Surrogate-model predictions

According to estimated r2SCAN+rVV10, a film of tetragonal HfH2(101) on orthorhombic Sr2SnS4(100) (remark: this method failed a lab check: work of separation) has a W_sep of 0.54 J m-2.
According to estimated r2SCAN+rVV10, Co(0001) deposited on ScB2(10−11) (aluminium diboride structure) (remark: this method has passed no lab check, and failed one on pairs that react) has a W_sep of 3.95 J m-2.
According to estimated r2SCAN+rVV10, Al3Sc(111) on C-ended Ti3AlC(001) (antiperovskite structure) (remark: this method has passed no lab check, and failed one on pairs that react) has a W_sep of 2.69 J m-2.
At the estimated r2SCAN+rVV10 level, a film of cubic NiMnSb(111) on cubic YPt3(110) shows a W_sep of 4.23 J m-2.
According to estimated r2SCAN+rVV10, a film of rhombohedral NaScO2(0001) on cubic NaF(100) has a W_sep of 0.46 J m-2.
According to estimated r2SCAN+rVV10, a film of cubic Ir2P(111) on hexagonal TaSi2(10-11) has a W_sep of 3.83 J m-2.
At the estimated r2SCAN+rVV10 level, a film of cubic SiC2N4(111) on trigonal CaMg2Sb2(0001) shows a W_sep of 1.14 J m-2.
According to estimated r2SCAN+rVV10, a film of hexagonal Cr2AlC(10-10) on cubic YPd3(110) has a W_sep of 2.63 J m-2.